Estimates, from a fitted model

Columns: ML-estimated elastic modulus [GPa]; ML-estimated Debye temperature [K]
C3 Mo1 Ti1 Zr1 = 442 737
Hf0.24Ta0.11Ti0.65C0.8N0.2 = 460 675
Ge1 N2 Ni1 (P6<sub>3</sub>/mmc, no. 194) = 295 582
Ce<sub>0.1</sub>Sr<sub>0.9</sub> = 14.9 137
Nb2 Pd1 = 171 308
Al2 Ba1 O7 Sm2 = 239 528
As1 Er1 Mg2 O6 = 182 523
WTe<sub>0.151</sub>C<sub>0.8559</sub> = 312 403
C1 Ga1 V3 = 220 450
Gd3Pd = 47.2 162
Pr<sub>0.32</sub>Ni<sub>0.68</sub> (R-3m, no. 166) = 87 231
Ni<sub>4</sub>Sn<sub>2.03</sub>Sb<sub>9.97</sub> = 105 236
Al3 C1 = 180 665
C5 Hf1 Si1 Tb1 Ti1 Zr1 = 281 523
Mg2 Sn3 Sr4 = 57 240
YbSn4 = 62 192
Bi2 Cl1 Dy1 S4 = 64 219
Ti<sub>2.2</sub>Ni<sub>2</sub>Sn<sub>0.8</sub> = 188 379
LaHo2SbO7 = 212 451
Br1 Gd3 O4 = 110 303
Zr<sub>0.32</sub>Ti<sub>0.68</sub> = 96 310
Nb1.25Co1.75 = 229 383
Cs2Ba2Cr3O12 = 36.6 230
Ti<sub>0.51</sub>W<sub>0.49</sub>C = 520 692
Zr2GeC = 233 471
Ta<sub>2.38</sub>Mn<sub>0.62</sub> (P6<sub>3</sub>/mmc, no. 194) = 230 291
As3 P1 (Pm-3n, no. 223) = 65 252
Ag1 Cu1 Pd4 = 133 278
Cl12 Dy2 Zn3 = 25.0 187
Y<sub>0.99</sub>Ca<sub>0.01</sub>CrO<sub>3</sub> = 260 600
Cd1 Ge2 Yb2 = 88 221
Au2 B1 = 93 190